Surrogate-model predictions

According to surrogate HSE06, the Fe_Mo substitutional defect next to one Cl atom in an interstitial position in 2H-MoS2 has a binding energy (positive if they attract) (Fe_Mo(0) + Cl_i(0) → Fe_Mo–Cl_i(0)) of 0.29 eV. At the ML-estimated HSE06 level, a complex of a single Al atom replacing In and the Hf-on-In substitution at nearest-neighbour separation in crystalline InGaZnO4, with Ga and Zn ordered in rows shows a charge-neutral pair binding energy of 0.09 eV. At the ML-predicted HSE06 level, the Si_O-Mn_i pair in monoclinic ZrO2 in P21/c shows an association energy for Si_O(+1) + Mn_i(+1) → Si_O–Mn_i(+2) of 1.38 eV. At the estimated HSE06 level, the 1NN complex of one Zr atom in place of a host Ga atom with P at a site normally held by Sb in zinc-blende GaSb shows a binding energy, neutral complex from neutral partners of 0.15 eV. At the estimated HSE06 level, the first-neighbour pair formed by the Fe_Ce substitutional defect and a single As atom replacing O in ceria (CeO2) in Fm-3m shows a pair binding energy (As_O(+2) + Fe_Ce(-1) → As_O–Fe_Ce(+1)) of 2.56 eV. According to ML-predicted HSE06, a complex of Cd on the Si sublattice and Br on the O sublattice at nearest-neighbour separation in hafnon, HfSiO4 has a binding energy of the pair in charge state -3 of -0.07 eV. According to ML-estimated HSE06, a complex of an extra Li atom between lattice sites and the As-on-Ga substitution at nearest-neighbour separation in zinc-blende GaAs has a stabilization energy of the pair in As_Ga(+1) + Li_i(+1) → As_Ga–Li_i(+2) of -0.3 eV. According to ML-HSE06, gallium substituting for silicon paired with substitutional sulfur on the oxygen sublattice in orthorhombic Si2N2O has an association energy for Ga_Si(+1) + S_O(+2) → Ga_Si–S_O(+3) of 3.05 eV.